Machine-learning estimates, not calculations

We ran ML-r²SCAN+rVV10 on YGe₃(010)/Ti₅Si₃(101̄1) and found that its work of separation is 3.37 J/m². When Au(110)/Sr₂GeSe₄(100) is calculated with ML-r²SCAN+rVV10 (remark: this method failed a lab check: work of separation), the work of separation is 0.88 J/m². We ran ML-r²SCAN+rVV10 on LuRh₂(111)/BeSe(110) (remark: this method failed a lab check: work of separation) and found that its work of separation is 1.59 J/m². When Fm-3m Au(111) on Pm-3m Pd3Sn(100) is calculated with ML-r²SCAN+rVV10, the work of separation is 2.92 J/m². We ran ML-r²SCAN+rVV10 on Fd-3m LuRh2(110) on P-421c Pd4S(001) and found that its work of separation is 3.87 J/m². When TaAs(101)/K₂PtS₂(011) is calculated with ML-r²SCAN+rVV10 (remark: this method failed a lab check: work of separation), the work of separation is 0.58 J/m². When P63/mmc Sc2O2S(0001) on Pbca PdSe2(001) is calculated with ML-r²SCAN+rVV10, the work of separation is 0.35 J/m². We ran ML-r²SCAN+rVV10 on WSi₂(001)/Cu₂HgGeS₄(110) (remark: this method failed a lab check: work of separation) and found that its work of separation is 1.67 J/m². We ran ML-r²SCAN+rVV10 on InF₃(011̄2)/Ba₃V₂O₈(0001) and found that its work of separation is 0.39 J/m². When Ti₃InN(100)/Ni₃Sn₄(100) is calculated with ML-r²SCAN+rVV10, the work of separation is 3.36 J/m². When Ir(100)/Cs₂S(001) is calculated with ML-r²SCAN+rVV10 (remark: this method failed a lab check: work of separation), the work of separation is 1.45 J/m². When V₂C(110)/Nb₃Si(110) is calculated with ML-r²SCAN+rVV10, the work of separation is 4.6 J/m². We ran ML-r²SCAN+rVV10 on NbGa₃(001)/Cu₂SnTe₃(101) and found that its work of separation is 1.43 J/m². When Nb₃B₂(111)/AlO₂H(100) is calculated with ML-r²SCAN+rVV10 (remark: this method failed a lab check: work of separation), the work of separation is 1.37 J/m². When Pt(001) on VSi2(11−21) (C40 structure) is calculated with ML-r²SCAN+rVV10 (remark: this method has passed no lab check, and failed one on pairs that react), the work of separation is 4.82 J/m². We ran ML-r²SCAN+rVV10 on Mo(110)/MgCl₂(0001) (remark: this method failed a lab check: work of separation) and found that its work of separation is 0.26 J/m².